Estimates only: a machine-learned model predicted what each named method would give, and no value below is a calculation or measurement. Some random noise has been added.

When a single vacancy complexed with substitutional Pd in Si is treated with ML-predicted hybrid DFT (HSE06), the association energy (energy cost of separating the pair) for neutral pair from neutral constituents is 2.75 eV.
Next is a Ta interstitial defect paired with substitutional Li in diamond-cubic Ge (Fd-3m, No. 227), where ML-predicted hybrid DFT (HSE06) puts the pairing energy (neutral defects, positive means attraction) at about 2.7 eV.
The ML-predicted hybrid DFT (HSE06) value of the pairing energy (> 0 is attractive) for neutral pair from neutral constituents for a nearest-neighbor $\mathrm{Al_{Si}}$–$\mathrm{Zn_{i}}$ pair in zinc blende Si$_{0.5}$Ge$_{0.5}$ (F$\bar{4}$3m, chemically ordered alloy) is 1.47 eV.
[ML-predicted hybrid DFT (HSE06)] The binding energy Eb for neutral defects (positive = bound) for substitutional rhenium complexed with substitutional cadmium in α-germanium is -0.16 eV.
Note that the ML-predicted hybrid DFT (HSE06) interstitial trapping energy for the Pt_i defect trapped by a vacancy decorated with one As on adjacent substitutional sites in diamond cubic silicon (remark: all defects neutral) is about 4.6 eV.
For reference, the ML-predicted hybrid DFT (HSE06) binding energy Eb (> 0 is attractive) for neutral defects for a pair made of Si-site Se and interstitial S in zinc-blende Si0.5Ge0.5 (long-range-ordered alloy) is 1.1 eV.
Checked the ML-predicted hybrid DFT (HSE06) binding energy Eb (neutral pair from neutral constituents, positive = bound) for Se on a lattice site adjacent to Hf at an interstitial site (Se_Si–Hf_i) in Si and got 1.09 eV.
The short answer is that the ML-predicted hybrid DFT (HSE06) vacancy-dopant cluster binding energy (amount by which the neutral cluster lies below all its isolated neutral parts) for a vacancy with two Te on neighbouring lattice sites in diamond-cubic Ge (Fd-3m) is 5.0 eV.
In the case of the hafnium interstitial bound to a single Se4V defect in diamond cubic Si (Fd-3m), the capture energy (drop in energy on adding one neutral interstitial to the neutral cluster) from ML-predicted hybrid DFT (HSE06) is 0.9 eV.
Here the pair binding energy (neutral defects, energy released on pairing) for the Na_{i}–Ag_{i} pair in diamond cubic silicon is given by ML-predicted hybrid DFT (HSE06) as 0.9 eV.
For a cluster of one Al and two B substituted next to a vacancy in Ge (germanium), the total binding energy (neutral cluster relative to all its separate neutral parts, positive if bound) expected from ML-predicted hybrid DFT (HSE06) is 0.43 eV.
The ML-predicted hybrid DFT (HSE06) prediction for the binding energy of the complex for neutral pair from neutral constituents (positive = bound) of Cr on Si's site next to interstitial W in zinc-blende SiGe (F-43m, an ordered alloy) is 2.15 eV.
Question: For the Al2Mg2V cluster in Si (remark: all defects neutral), what is the total cluster binding energy in ML-predicted hybrid DFT (HSE06)? Answer: about 5.2 eV.
The table lists the ML-predicted hybrid DFT (HSE06) interstitial-to-cluster binding energy for an extra nickel atom between lattice sites added to the vacancy-centred Be2V cluster in diamond-cubic germanium (remark: all defects neutral) as about 2.2 eV.
As for interstitial Nb next to interstitial Pd in zinc-blende SiGe (F-43m, an ordered alloy), the binding energy (positive if they attract) (between neutral defects) with ML-predicted hybrid DFT (HSE06) comes out at 0.8 eV.
Turning to a vacancy whose nearest neighbours include two P in diamond cubic silicon (Fd-3m) with an interstitial tungsten atom attached (remark: all defects neutral), the ML-predicted hybrid DFT (HSE06) interstitial-to-cluster binding energy amounts to about 2.49 eV.
We consider lithium at an interstitial site bound to the Se3V complex in germanium (Ge), for which the ML-predicted hybrid DFT (HSE06) trap binding energy (last interstitial only, all species neutral, positive if trapped) is about 1.9 eV.
